Properties predicted by machine learning for materials that may not exist (not calculations):

Ca6Al4In3Ag3 in #189 by ML-DFT-r2SCAN => lowest plasma frequency 2.88 eV
Sc5ZrRu4 in P4/mmm by ML-DFT-r2SCAN => lowest plasma frequency 3.72 eV
MoCu4Zn3 in #166 by ML-DFT-r2SCAN => lowest plasma frequency 3.60 eV
PdRu3As6Ge2 in #10 by ML-DFT-r2SCAN => lowest plasma frequency 1.87 eV
NbVNiIr in Pmmm by ML-DFT-r2SCAN => lowest plasma frequency 4.56 eV
ZrAu2Al2 in Cmmm by ML-DFT-r2SCAN => lowest plasma frequency 4.09 eV
La2Cu4PtSb3 in #115 by ML-DFT-r2SCAN => lowest plasma frequency 1.75 eV
Nb2TiB2 in R-3m by ML-DFT-r2SCAN => lowest plasma frequency 3.73 eV